Rough figures, taken from calculations and perturbed at random.

The pairing energy for neutral defects (energy cost of separating the pair) that approximate HSE06 assigns to the beryllium–zinc complex (Be(Ga)–Zn(Ga)) in beta-gallium oxide (C2/m) is 0.58 eV.
The approximate HSE06 value of the pairing energy for neutral defects (energy cost of separating the pair) for the carbon–titanium complex (C(N)–Ti(Si)) in beta-silicon nitride (P63/m) is about -0.2 eV.
With the approximate HSE06 functional, the pairing energy for neutral defects (energy cost of separating the pair) for the sulfur–zirconium complex (S(O)–Zr(Hf)) in baddeleyite-type hafnium oxide works out to about -0.18 eV.
Q: What is the approximate HSE06 pairing energy for neutral defects (energy cost of separating the pair) for the titanium–yttrium complex (Ti(Al)–Y(Al)) in α-alumina (R-3c)? A: about 0.12 eV.
This section concerns the selenium–vacancy complex (Se(As)–V(Ga)) in zinc-blende gallium arsenide (F-43m) (remark: v_Ga can rearrange into a lower defect), whose pairing energy for neutral defects (energy cost of separating the pair) in approximate HSE06 is about 2.17 eV.
The short answer is that the approximate HSE06 pairing energy for neutral defects (energy cost of separating the pair) for the beryllium–phosphorus complex (Be(Si)–P(C)) in 4H-silicon carbide is 4.4 eV.
Q: What is the approximate HSE06 pairing energy for neutral defects (energy cost of separating the pair) for Ag on Zn's site next to F on O's site in wurtzite ZnO (P63mc)? A: 2.13 eV.
